Estimated by a model fitted to DFT

With ML-estimated r2SCAN+rVV10, we obtain for an orthorhombic WTe2(001)/cubic LaZn(100) stack a work of separation of 1.57 J/m^2.
Calculations on Pnma GdGaO3(001) on P21/c Sr2B2O5(001) with ML-estimated r2SCAN+rVV10 yield a work of separation of 1.77 J/m^2.